ML estimates for known or invented materials (not calculations).

When a Ca3Pt8In(10-11) slab [R3m, no. 160] is calculated with ML-RPBE, the adsorption energy of OH by RPBE is -0.80 eV.
When the (102) surface of BeHgGe2P4 [I-4] is calculated with an ML model of the study of adsorption in HSE06+D4 (starting from r2SCAN+rVV10's structures), the adsorption energy of S by HSE06+D4 is -0.62 eV.
We ran ML-RPBE on a MoTe3O12(001) slab [P-1, no. 2] and found that its adsorption energy of N by RPBE is 1.85 eV.
When a Cd7SnP16(101) slab [P1, no. 1] is calculated with an ML model of the study of adsorption in HSE06 (starting from r2SCAN+rVV10's structures), the adsorption energy of S by HSE06 is -0.39 eV.
When the (10-10) surface of ScHfCAs [P63mc] is calculated with an ML model of the study of adsorption in HSE06+D4 (starting from r2SCAN's structures), the adsorption energy of O by HSE06+D4 is -0.89 eV.
We ran ML-RPBE on a Ti2Ta5W2Hg2C16(11-23) slab [R-3m, no. 166] and found that its adsorption energy of O by RPBE is -0.38 eV.
When a BaCaSn2O6(01-11) slab [P-3, no. 147] is calculated with ML-r2SCAN, the adsorption energy of N by r2SCAN is 2.20 eV.
When a LiNiGa2(331) slab [Fm-3m, no. 225] is calculated with ML-RPBE, the adsorption energy of CO by RPBE is -0.98 eV.